Estimated by a model fitted to DFT

ML-estimated r2SCAN predicts that the -1 state of As substituting C and migrating via a C vacancy in SiC (4H) has a long-range migration barrier of 4.38 eV.